the ZrC(100)–ML GeSe interface was studied in ML-r2SCAN+rVV10, where its work of separation without relaxation equals 1.03 J/m^2.